Surrogate-model predictions

1. tetragonal Hf2Si(101) grown on cubic Laves phase YRh2(100): ML-estimated r²SCAN+rVV10 separation work 4.1 J/m2
2. body-centered cubic Mo(110) grown on monoclinic YTaO4(001): ML-estimated r²SCAN+rVV10 (remark: this method failed a lab check: work of separation) separation work 1.83 J/m2
3. P63/mmc TaS2(0001) on Fd-3m C(111): ML-estimated r²SCAN+rVV10 (remark: this method failed a lab check: work of separation) separation work 1.38 J/m2
4. body-centered cubic Nb(110) grown on tetragonal Sr2TiO4(001): ML-estimated r²SCAN+rVV10 (remark: this method failed a lab check: work of separation) separation work 1.57 J/m2
5. R-3m PdCoO2(0001) on Cmcm NbB(001): ML-estimated r²SCAN+rVV10 separation work 5.15 J/m2
6. Pnma SrV2O6(100) on Fm-3m PbS(111): ML-estimated r²SCAN+rVV10 separation work 0.34 J/m2
7. P-6m2 MoP(10-10) on Fm-3m Ni(100): ML-estimated r²SCAN+rVV10 separation work 4.27 J/m2
8. A15 Cr3Si(110) grown on MgCu2-type HfMo2(110): ML-estimated r²SCAN+rVV10 separation work 5.51 J/m2
9. Fm-3m NbN(100) on P-3m1 SnS2(0001): ML-estimated r²SCAN+rVV10 (remark: this method failed a lab check: work of separation) separation work 1.25 J/m2
10. orthorhombic Ta5B6(010) grown on tetragonal YB4(001): ML-estimated r²SCAN+rVV10 separation work 3.37 J/m2
11. B1 NdS(100) grown on cubic ScSb(100): ML-estimated r²SCAN+rVV10 separation work 1.42 J/m2
12. hexagonal PtSb(10-10) grown on orthorhombic LaScO3(100): ML-estimated r²SCAN+rVV10 (remark: this method failed a lab check: work of separation) separation work 0.73 J/m2
13. Fm-3m TaN(100) on I4/mcm Ta2Ni(101): ML-estimated r²SCAN+rVV10 separation work 4.19 J/m2
14. hexagonal AlN(10-10) grown on wurtz-stannite Cu2MgSiSe4(010): ML-estimated r²SCAN+rVV10 separation work 0.99 J/m2
15. Cu3Au(111) coating on HfO2(110) (polar orthorhombic hafnia type): ML-estimated r²SCAN+rVV10 (remark: this method failed a lab check: a work of adhesion's change between two substrates) ideal work of separation (W_sep) 1.32 J/m2
16. Pmmn Cu3Ge(001) on R-3c GaBO3(10-11): ML-estimated r²SCAN+rVV10 (remark: this method failed a lab check: work of separation) separation work 0.65 J/m2
17. hexagonal Co(10-11) grown on trigonal SrGeTeO6(0001): ML-estimated r²SCAN+rVV10 (remark: this method failed a lab check: work of separation) separation work 0.45 J/m2
18. trigonal NiTe2(0001) grown on monoclinic PbTi3O7(001): ML-estimated r²SCAN+rVV10 (remark: this method failed a lab check: work of separation) separation work 0.46 J/m2
19. trigonal PtSe2(0001) grown on orthorhombic AlGaN2(010) [wurtzite (10-10)]: ML-estimated r²SCAN+rVV10 (remark: this method failed a lab check: work of separation) separation work 0.53 J/m2
20. hexagonal LiPd(10-10) grown on hexagonal NbN(10-12): ML-estimated r²SCAN+rVV10 separation work 3.3 J/m2
21. P21/c Pd7Se2(10-1) on I4/mmm Sr2TiO4(001): ML-estimated r²SCAN+rVV10 (remark: this method failed a lab check: work of separation) separation work 1.12 J/m2
22. NaCl-type PaN(111) grown on tetragonal AlInAs2(100) [zincblende (110)]: ML-estimated r²SCAN+rVV10 (remark: this method failed a lab check: work of separation) separation work 2.3 J/m2
23. K(110) coating on MnP-type PtSi(111): ML-estimated r²SCAN+rVV10 (remark: this method has passed no lab check, and failed one on pairs that react) ideal work of separation (W_sep) 1.35 J/m2
24. rhombohedral Ni3S2(01-12) grown on cubic SiGe(110): ML-estimated r²SCAN+rVV10 (remark: this method failed a lab check: work of separation) separation work 2.8 J/m2